A fitted model's guesses for possibly hypothetical materials (not first-principles results):

Within ML-HSE06, interstitial O in FO3VZn (space group #12) (remark: further charges may be stable) is found to have a (-1/0) acceptor level above the valence band of 2.68 eV.
Within ML-r²SCAN with HSE06's shift, amorphous P36Si35Zr25Ba4 oxide (remark: a learned potential made the glass; this method failed a lab check) is found to have an estimated Tauc gap of 5.94 eV.
O6Rh3Tl (space group #12) was studied in ML-r²SCAN+rVV10, where its electron effective mass equals 1.06 m_e.
Within ML-r2SCAN, (Ca,Tm)Ox-inserted amorphous SiO2/HfO2 at a cation dose of 10.9×10¹⁴ cm⁻² (50% Ca, 50% Tm) (remark: a learned potential made the glass; this method failed a lab check; the HfO2 is largely crystalline) is found to have a ΔVT of -0.597 V.
the Al0.8125Ga0.1875As0.25P0.75–AlP heterointerface, coherently strained to (001)-oriented GaP was studied in ML-HSE06 with spin–orbit coupling (remark: this method failed a lab check), where its ΔEv (Al0.8125Ga0.1875As0.25P0.75 relative to AlP) equals 0.35 eV.
AlFe2Os (space group #129) was studied in ML-r2SCAN, where its G equals 98 GPa.
a-Y20.8Si15.6Ti3.6O40.8N19.2 was studied in ML-r2SCAN (remark: a learned potential made the glass), where its E_form equals -2.76 eV/atom.
Within ML-r²SCAN with HSE06 band edges, a Si dopant on a B site in B2BiFO4 (space group #145) (growth conditions giving the lowest defect formation energy) (remark: further charges may be stable) is found to have a formation energy (EF = Eg/2) of 0.69 eV.